Surrogate-model predictions (not first-principles results):

bilayer FeTiS4 was studied in ML-r2SCAN+rVV10 (remark: this method failed a lab check), where its interfacial work of separation equals 0.36 J m-2.
Within ML-r2SCAN+rVV10, a two-layer AgP slab (remark: this method failed a lab check) is found to have an interfacial work of separation of 0.41 J m-2.
Within ML-r2SCAN+rVV10, a two-layer Tl2Se5 slab (remark: this method failed a lab check) is found to have an interfacial work of separation of 0.37 J m-2.
Within ML-r2SCAN+rVV10, a two-layer Au2S3Cl10 slab (remark: this method failed a lab check) is found to have an interfacial work of separation of 0.22 J m-2.